Machine-learning estimates, not calculations

diamond cubic Si (Fd-3m), Au on Si's site next to Sn on Si's site | estimated HSE06 | binding energy (neutral defects, energy released on pairing) 0.22 eV
4H-silicon carbide (P6$_3$mc), complex formed by a substitutional selenium impurity at the silicon site and a substitutional tin impurity at the carbon site | estimated HSE06 | binding energy (neutral defects, energy released on pairing) 0.79 eV
sapphire (alumina), complex formed by a substitutional selenium impurity at the oxygen site and a substitutional tin impurity at the aluminum site | surrogate HSE06 | binding energy (neutral defects, energy released on pairing) 0.45 eV
anatase titanium dioxide, complex formed by a substitutional gallium impurity at the titanium site and a nickel interstitial defect | ML-predicted HSE06 | binding energy (Fermi energy at the conduction band edge, energy released on pairing) 0.32 eV
m-hafnium oxide, complex formed by a substitutional silver impurity at the hafnium site and a substitutional tin impurity at the hafnium site | ML-predicted HSE06 | binding energy (Ag$_{\mathrm{Hf}}^{+}$ + Sn$_{\mathrm{Hf}}^{0}$ → (Ag$_{\mathrm{Hf}}$-Sn$_{\mathrm{Hf}}$)$^{+}$, energy released on pairing) 0.15 eV
zirconium silicate (I4$_1$/amd), complex formed by a substitutional nitrogen impurity at the oxygen site and a substitutional tin impurity at the zirconium site | ML-estimated HSE06 | binding energy (N$_{\mathrm{O}}^{+}$ + Sn$_{\mathrm{Zr}}^{0}$ → (N$_{\mathrm{O}}$-Sn$_{\mathrm{Zr}}$)$^{+}$, energy released on pairing) 0.31 eV
monoclinic gallium oxide, complex formed by a substitutional boron impurity at the gallium site and a substitutional tellurium impurity at the oxygen site | estimated HSE06 | binding energy (B$_{\mathrm{Ga}}^{0}$ + Te$_{\mathrm{O}}^{2+}$ → (B$_{\mathrm{Ga}}$-Te$_{\mathrm{O}}$)$^{2+}$, energy released on pairing) 1.39 eV
zinc oxide, complex formed by a substitutional silver impurity at the zinc site and a vacant oxygen site | surrogate HSE06 | binding energy (Ag$_{\mathrm{Zn}}^{-}$ + Va$_{\mathrm{O}}^{0}$ → (Ag$_{\mathrm{Zn}}$-Va$_{\mathrm{O}}$)$^{-}$, energy released on pairing) 0.95 eV
alpha-quartz germanium dioxide (P3$_1$21), complex formed by a substitutional lithium impurity at the germanium site and a nickel interstitial defect | estimated HSE06 | binding energy (Li$_{\mathrm{Ge}}^{-}$ + Ni$_{\mathrm{i}}^{+}$ → (Li$_{\mathrm{Ge}}$-Ni$_{\mathrm{i}}$)$^{0}$, energy released on pairing) 3.81 eV
gallium arsenide, complex formed by a substitutional hafnium impurity at the gallium site and a substitutional tellurium impurity at the arsenic site | ML-estimated HSE06 | binding energy (Hf$_{\mathrm{Ga}}^{+}$ + Te$_{\mathrm{As}}^{+}$ → (Hf$_{\mathrm{Ga}}$-Te$_{\mathrm{As}}$)$^{2+}$, energy released on pairing) -0.36 eV
bixbyite yttrium oxide, complex formed by a substitutional strontium impurity at the yttrium site and a beryllium interstitial defect | ML-predicted HSE06 | binding energy (Sr$_{\mathrm{Y}}^{-}$ + Be$_{\mathrm{i}}^{0}$ → (Sr$_{\mathrm{Y}}$-Be$_{\mathrm{i}}$)$^{-}$, energy released on pairing) 0.12 eV
cubic boron arsenide, complex formed by a substitutional gallium impurity at the boron site and a substitutional nitrogen impurity at the arsenic site | estimated HSE06 | binding energy (Fermi energy at the valence band edge, energy released on pairing) 0.77 eV
zinc blende Si$_{0.5}$Ge$_{0.5}$, complex formed by a substitutional carbon impurity at the silicon site and a substitutional gallium impurity at the silicon site, chemically ordered alloy | ML-estimated HSE06 | binding energy (Fermi energy at mid-gap, energy released on pairing) 0.09 eV
monoclinic zirconia, complex formed by a substitutional carbon impurity at the oxygen site and a substitutional tungsten impurity at the zirconium site | surrogate HSE06 | binding energy (C$_{\mathrm{O}}^{6+}$ + W$_{\mathrm{Zr}}^{2+}$ → (C$_{\mathrm{O}}$-W$_{\mathrm{Zr}}$)$^{8+}$, energy released on pairing) -1.92 eV
calcium fluoride (Fm-3m), complex formed by a substitutional arsenic impurity at the calcium site and a substitutional zirconium impurity at the calcium site | ML-estimated HSE06 | binding energy (As$_{\mathrm{Ca}}^{-}$ + Zr$_{\mathrm{Ca}}^{2+}$ → (As$_{\mathrm{Ca}}$-Zr$_{\mathrm{Ca}}$)$^{+}$, energy released on pairing) 1.42 eV
bixbyite scandium oxide, complex formed by a substitutional boron impurity at the scandium site and a vacant oxygen site | surrogate HSE06 | binding energy (B$_{\mathrm{Sc}}^{0}$ + Va$_{\mathrm{O}}^{0}$ → (B$_{\mathrm{Sc}}$-Va$_{\mathrm{O}}$)$^{0}$, energy released on pairing) 0.65 eV
wurtzite AlN (P63mc), C on N's site next to Cd on Al's site | ML-estimated HSE06 | binding energy (C$_{\mathrm{N}}^{3+}$ + Cd$_{\mathrm{Al}}^{0}$ → (C$_{\mathrm{N}}$-Cd$_{\mathrm{Al}}$)$^{3+}$, energy released on pairing) 3.29 eV
hexagonal lanthanum oxide, complex formed by a substitutional gallium impurity at the oxygen site and a substitutional zinc impurity at the lanthanum site | ML-estimated HSE06 | binding energy (Ga$_{\mathrm{O}}^{2-}$ + Zn$_{\mathrm{La}}^{-}$ → (Ga$_{\mathrm{O}}$-Zn$_{\mathrm{La}}$)$^{3-}$, energy released on pairing) 1.18 eV
ceria (CeO$_2$) (Fm-3m), complex formed by a substitutional sodium impurity at the cerium site and a substitutional zinc impurity at the cerium site | estimated HSE06 | binding energy (neutral defects, energy released on pairing) 1.22 eV
hafnon (hafnium silicate), complex formed by a substitutional boron impurity at the silicon site and a substitutional selenium impurity at the oxygen site | ML-HSE06 | binding energy (neutral defects, energy released on pairing) 2.35 eV
bixbyite indium oxide, complex formed by a substitutional calcium impurity at the indium site and a beryllium interstitial defect | estimated HSE06 | binding energy (neutral defects, energy released on pairing) 3.24 eV
CuAu-I ordered InGaAs2 (P-4m2), Cu on In's site next to W on Ga's site, an ordered alloy | estimated HSE06 | binding energy (Fermi energy at the conduction band edge, energy released on pairing) 0.57 eV
indium phosphide, complex formed by a substitutional germanium impurity at the indium site and a substitutional lithium impurity at the indium site | surrogate HSE06 | binding energy (Fermi energy at the conduction band edge, energy released on pairing) 0.61 eV
quartz (silica) (P3$_2$21), complex formed by a substitutional phosphorus impurity at the oxygen site and a lithium interstitial defect | ML-estimated HSE06 | binding energy (Fermi energy at mid-gap, energy released on pairing) 1.3 eV
InGaZnO4 (P2/m), Be on Ga's site next to Fe on In's site, an ordered alloy | ML-estimated HSE06 | binding energy (Be$_{\mathrm{Ga}}^{0}$ + Fe$_{\mathrm{In}}^{+}$ → (Be$_{\mathrm{Ga}}$-Fe$_{\mathrm{In}}$)$^{+}$, energy released on pairing) 0.21 eV
carbon (Fd-3m), complex formed by substitutional tellurium and substitutional zinc | ML-predicted HSE06 | binding energy (Te$_{\mathrm{C}}^{2+}$ + Zn$_{\mathrm{C}}^{-}$ → (Te$_{\mathrm{C}}$-Zn$_{\mathrm{C}}$)$^{+}$, energy released on pairing) 4.14 eV
h-boron nitride (P6$_3$/mmc), complex formed by a substitutional titanium impurity at the boron site and a vanadium interstitial defect | surrogate HSE06 | binding energy (neutral defects, energy released on pairing) 2.37 eV
zinc-blende AlAs (F-43m), Ta on Al's site next to a vacancy of Al | ML-HSE06 | binding energy (Fermi energy at the conduction band edge, energy released on pairing) 0.64 eV
magnesium oxide, complex formed by a substitutional boron impurity at the magnesium site and a substitutional barium impurity at the magnesium site | ML-predicted HSE06 | binding energy (neutral defects, energy released on pairing) 0.77 eV
gallium nitride, complex formed by a substitutional beryllium impurity at the gallium site and a hydrogen interstitial defect | ML-estimated HSE06 | binding energy (Be$_{\mathrm{Ga}}^{-}$ + H$_{\mathrm{i}}^{+}$ → (Be$_{\mathrm{Ga}}$-H$_{\mathrm{i}}$)$^{0}$, energy released on pairing) 1.64 eV
germanium, complex formed by substitutional zinc and a beryllium interstitial defect | ML-HSE06 | binding energy (neutral defects, energy released on pairing) 2.35 eV
tetragonal strontium titanate, complex formed by a substitutional silver impurity at the strontium site and a substitutional tin impurity at the strontium site | ML-estimated HSE06 | binding energy (neutral defects, energy released on pairing) 1.9 eV